Machine-learning estimates, not calculations

ML-estimated r²SCAN+rVV10 gives L12 Ni₃Si(100) on an orthorhombic Ru₂Si(100) substrate a work per unit area to separate the interface into two free surfaces of 4.65 J m-2.

ML-estimated r²SCAN+rVV10 predicts that Pnma IrSi(011) on P6/mmm ZrB2(11-20) has a work per unit area to separate the interface into two free surfaces of 4.69 J m-2.

ML-estimated r²SCAN+rVV10 gives tetragonal TaAs(101) on a rhombohedral Bi(01-12) substrate a work per unit area to separate the interface into two free surfaces of 1.61 J m-2.

ML-estimated r²SCAN+rVV10 predicts that cubic LuS(100) on a tetragonal BaSe₃(001) substrate (remark: this method failed a lab check: work of separation) has a work per unit area to separate the interface into two free surfaces of 1.87 J m-2.

ML-estimated r²SCAN+rVV10 predicts that cubic ScAl₃(110) on a hexagonal Pt₂Si₃(10-10) substrate has a work per unit area to separate the interface into two free surfaces of 2.54 J m-2.

ML-estimated r²SCAN+rVV10 predicts that cubic Nb₃Ge(100) on a rhombohedral Pt₃Te₄(0001) substrate has a work per unit area to separate the interface into two free surfaces of 2.17 J m-2.

ML-estimated r²SCAN+rVV10 gives L12 NbRh₃(100) on an A15 Nb₃Te(100) substrate a work per unit area to separate the interface into two free surfaces of 4.58 J m-2.

ML-estimated r²SCAN+rVV10 predicts that Y(0001) on CaF2(111) (fluorite structure) (remark: this method failed a lab check: a work of adhesion's change between two substrates) has a reversible work per unit area to separate the interface into two free surfaces of 0.72 J m-2.

ML-estimated r²SCAN+rVV10 gives hexagonal VB₂(10-11) on a cubic ZnGa₂O₄(110) substrate (remark: this method failed a lab check: work of separation) a work per unit area to separate the interface into two free surfaces of 1.54 J m-2.

ML-estimated r²SCAN+rVV10 gives I4/mcm V5Si3(110) on P-4m2 Si3Ge(112) [diamond structure (110)] (remark: this method failed a lab check: work of separation) a work per unit area to separate the interface into two free surfaces of 3.38 J m-2.

ML-estimated r²SCAN+rVV10 gives P4/nmm ZrSiSe(001) on Pm-3n V3Sb(110) a work per unit area to separate the interface into two free surfaces of 2.15 J m-2.

ML-estimated r²SCAN+rVV10 predicts that monoclinic Nb₂Se(100) on a rhombohedral Ni₃S₂(01-12) substrate has a work per unit area to separate the interface into two free surfaces of 2.09 J m-2.

ML-estimated r²SCAN+rVV10 gives Pm-3m TbMg(111) on Pm-3m ZrRh3(111) a work per unit area to separate the interface into two free surfaces of 3.37 J m-2.

ML-estimated r²SCAN+rVV10 predicts that hexagonal Ru(10-10) on a monoclinic MoO₂(10-1) substrate has a work per unit area to separate the interface into two free surfaces of 2.38 J m-2.

ML-estimated r²SCAN+rVV10 predicts that P63/mmc Re(0001) on Pnma TiSi(001) has a work per unit area to separate the interface into two free surfaces of 4.23 J m-2.

ML-estimated r²SCAN+rVV10 predicts that rhombohedral SmSI(0001) on a rhombohedral MoS₂(0001) substrate has a work per unit area to separate the interface into two free surfaces of 0.19 J m-2.